{"formula": "NaTl(SO4)2", "sg": "C2/m", "xc": "ML-HSE06 hybrid DFT", "electronic permittivity": 2.73}
{"formula": "amorphous Si58Ta28Sr14 oxynitride with 66% N", "xc": "ML-r2SCAN+rVV10", "remark": "a learned potential made the glass", "formation energy [eV/atom]": -1.79}
{"formula": "LiGaSe2 (102)", "sg": "I-42d", "case": "from the bulk band edges", "xc": "ML-r2SCAN+rVV10", "ionization energy [eV]": 6.21}
{"formula": "MgSc3Mn8Pd36", "sg": "P-62m", "xc": "ML-HSE06 hybrid DFT", "estimated band gap [eV]": 0.00}
{"formula": "Sr3Al4O9", "sg": "P-1", "xc": "ML-r2SCAN meta-GGA", "bulk modulus [GPa]": 89}
{"formula": "K2PdCl4(111) with a La2Si2O7(100) overlayer", "xc": "ML-r2SCAN+rVV10 with HSE06 band edges", "valence offset (film less substrate) [eV]": 0.32}
{"formula": "InSb(100) with a trigonal Pr2O3(0001) overlayer", "xc": "ML-r2SCAN+rVV10 with HSE06 band edges", "remark": "4f levels left out", "valence offset (film less substrate) [eV]": -3.11}
{"formula": "Er2Tl12Sb6I27Br9", "sg": "P-3m1", "case": "(10-13) surface", "xc": "ML-r2SCAN meta-GGA", "remark": "4f levels left out", "ionization energy [eV]": 5.96}
{"formula": "amorphous Si86Al14 oxynitride with 35% N", "xc": "ML-r2SCAN meta-GGA", "remark": "a learned potential made the glass", "static dielectric constant": 5.92}
{"formula": "rock-salt NbO", "sg": "Fm-3m", "xc": "ML-r2SCAN, quasi-harmonic to first order", "mean linear thermal expansion at 300 K by r2SCAN [10⁻⁶/K]": 6.1}
{"formula": "Au2Bi/Si(100) interface, with segregated Ba", "xc": "ML-r2SCAN with HSE06 band edges", "remark": "this method failed a lab check", "electron barrier [eV]": 0.47}
{"formula": "ZrO2-HfO2-Nb2O5 glass (molar ratio 58.1:34.4:7.5)", "xc": "ML-r2SCAN meta-GGA", "remark": "a learned potential made the glass", "static dielectric constant": 22.4}
{"formula": "YTaRu4Sn2 (10-11)", "sg": "R-3m", "xc": "ML-r2SCAN meta-GGA", "surface energy [J/m²]": 2.06}
{"formula": "Se70Ta30 glass", "xc": "ML-r2SCAN meta-GGA", "remark": "a learned potential made the glass", "static dielectric constant": 15.8}
{"formula": "Al0.92Mg0.08O0.71N0.5 glass", "xc": "ML-r2SCAN+rVV10", "remark": "a learned potential made the glass", "density [g/cm³]": 3.05}
{"formula": "MgZrNiPt", "sg": "F-43m", "case": "Pt and Ni on each other's sites, charge: 0", "xc": "ML-r2SCAN meta-GGA", "energy to exchange two nearby atoms [eV]": 0.17}
{"formula": "Al2O3-HfO2-Y2O3 glass (molar ratio 43.9:48.5:7.6)", "xc": "ML-r2SCAN with HSE06's shift", "remark": "a learned potential made the glass; this method failed a lab check", "estimated Tauc gap [eV]": 5.83}
{"formula": "Mg3Te2Se", "sg": "R-3m", "xc": "ML-r2SCAN meta-GGA", "electronic permittivity by r2SCAN": 7.06}
{"formula": "DyGaO3", "sg": "Ia-3", "case": "(111) surface", "xc": "ML-r2SCAN meta-GGA", "surface energy [J/m²]": 1.15}
{"formula": "BaCaRuO6", "sg": "P312", "case": "T = 300 K", "xc": "ML-r2SCAN meta-GGA", "isotopically pure lattice thermal conductivity [W/(m K)]": 2.29}
{"formula": "body-centered cubic Tc", "case": "Sc as a dilute alloying solute", "xc": "ML-r2SCAN meta-GGA", "heat of solution from its element [eV]": -0.57}
{"formula": "Zr2InCu3Au6", "sg": "Cm", "xc": "ML-r2SCAN meta-GGA", "formation energy [eV per atom]": -0.35}
{"formula": "BaZn2Si2O7", "sg": "Cmcm", "case": "K on Ba's site", "xc": "ML-r2SCAN with HSE06 band edges", "remark": "further charges may be stable", "transition level above valence band (0/-1) [eV]": 1.33}
{"formula": "Co68B19Si13 glass", "xc": "ML-r2SCAN meta-GGA", "remark": "a learned potential made the glass", "density [g/cm³]": 7.75}